Crystal; Space group; System; Functional; Remark; Result
NbB2 on β-Ga2O3(100); -; -; ML-r2SCAN with HSE06 band edges; this method failed a lab check; electron Schottky barrier 0.28 eV
(001)-oriented LaZr2N2 surface; Immm, orthorhombic; -; ML-r2SCAN meta-GGA; -; workfunction 2.30 eV
amorphous Ag45Te28S27; -; -; ML-r2SCAN+rVV10; a learned potential made the glass; material density 6.57 g/cc
amorphous 54.8Ta2O5·38.7TiO2·6.5Bi2O3; -; -; ML-r2SCAN+rVV10; a learned potential made the glass; material density 7.02 g/cc
Al5Zn5CuNi7; I4/mcm; Zn and Ni on each other's sites, charge: 0; ML-r2SCAN meta-GGA; -; ΔE for site exchange of a nearby atom pair 0.29 eV
Zr6TaN3; R3; -; ML-vdW-DF-cx; -; E_form -1.19 eV/atom
Ba3Sc/ZrO2; -; -; ML-r2SCAN meta-GGA; a learned potential made the glass; unrelaxed W_sep 3.32 J m-2
calcium nitride fluoride; Fd-3m, cubic; O-on-N substitution; ML-r2SCAN with HSE06 band edges; further charges may be stable; (+1/0) donor level above the valence band 2.59 eV
SrCu2AlS4; I-42m; -; ML-HSE06 hybrid DFT; -; predicted bandgap energy 0.00 eV
CaSi2O5; Pnma, orthorhombic; -; ML-r2SCAN meta-GGA; -; clamped-ion dielectric permittivity ε(∞) 2.61
ZrPdCuAs; F-43m, cubic; -; ML-r2SCAN meta-GGA; -; Drude plasma frequency 3.33 eV
In0.625Al0.375P/Al0.625Ga0.375As0.4375Sb0.5625 on InP(001); -; -; ML-HSE06 + SOC; this method failed a lab check; barrier height for holes going from In0.625Al0.375P to Al0.625Ga0.375As0.4375Sb0.5625 -0.72 eV
TmCuS2; Pnma, orthorhombic; -; ML-r2SCAN+rVV10; without LO-TO splitting; highest optical phonon frequency at Γ 376 cm⁻¹
crystalline Mo3Sr/HfO2, with 7 interfacial O atoms per nm²; -; -; ML-r2SCAN meta-GGA; "a learned potential made the glass; this method failed a lab check"; WF_eff 3.38 eV
Y3Pt4Ge4; Immm, orthorhombic; -; ML-r2SCAN meta-GGA; -; Drude plasma frequency 3.47 eV
amorphous SiO2/HfO2 with an oxide layer of Yb; -; -; ML-r2SCAN meta-GGA; "a learned potential made the glass; this method failed a lab check; the HfO2 is largely crystalline"; Vt shift -0.253 V
(021)-oriented HfNb4Zn surface; Pmma, orthorhombic; -; ML-r2SCAN meta-GGA; -; workfunction 3.89 eV
monolayer Sb2Te3 on NbC(100); -; -; ML-r2SCAN+rVV10 with HSE06 band edges; this method failed a lab check; electron Schottky barrier -0.37 eV
MgMnScO4; Imma, orthorhombic; -; ML-r2SCAN+U; -; predicted bandgap energy 1.30 eV
TiV2Tc2Ru; Cmmm, orthorhombic; -; ML-r2SCAN meta-GGA; -; Drude plasma frequency 4.45 eV
IrZr on amorphous Al2O3; -; -; ML-r2SCAN meta-GGA; "a learned potential made the glass; this method failed a lab check"; WF_eff 3.75 eV
MgNi3Al4; Cmmm, orthorhombic; neutral Mg-site vacancy, Mg-rich; ML-r2SCAN meta-GGA; -; formation energy E_f 0.73 eV
Al(110) (Fm-3m)/Ca3SiO(100) (Pnma) stack; -; -; ML-r2SCAN+rVV10 with HSE06 band edges; this method failed a lab check; electron Schottky barrier 0.65 eV
SrWO4(112) (I4_1/a)/BaTiO3(100) (Amm2) heterojunction; -; -; ML-r2SCAN+rVV10 with HSE06 band edges; -; barrier height for holes going from SrWO4 to BaTiO3 -1.19 eV